interface of β-Al0.75In0.5Ga0.75O3 with β-Al1.25Ga0.75O3, coherently strained to (010)-oriented β-Al1.25In0.5Ga0.25O3; an ML model of a dielectric-dependent hybrid with spin–orbit coupling (remark: this method failed a lab check); VBO (first layer − the second layer) 0.11 eV
Ra6SrBi4O13 [R-3m], O migration by the interstitial mechanism, charge: -2, path: the easiest; ML-r2SCAN on a learned potential's paths; migration energy 1.06 eV